Compound; Theory; Remark; Valence offset (film less substrate) [eV]
rhombohedral InF3(0001)/hexagonal PrBr3(10-10) heterojunction; ML-r2SCAN+rVV10 with HSE06 band edges; 4f levels left out; -3.41